Machine-learning estimates, not calculations

trigonal MgBe2N2(0001)/hexagonal perovskite Ba5Ta4O15(0001) stack by estimated r²SCAN+rVV10 → work of separation per unit area 0.8 J m⁻²
monoclinic Nb2Se(001)/rhombohedral ZnSnF6(01-12) stack by estimated r²SCAN+rVV10 (remark: this method failed a lab check: work of separation) → work of separation per unit area 0.7 J m⁻²
monoclinic Hf2Te(001)/Mn5Si3-type Ti5Si3(10-10) stack by estimated r²SCAN+rVV10 → work of separation per unit area 2.6 J m⁻²
cubic MgAl2O4(110)/orthorhombic Sr2SnS4(100) stack by estimated r²SCAN+rVV10 → work of separation per unit area 0.7 J m⁻²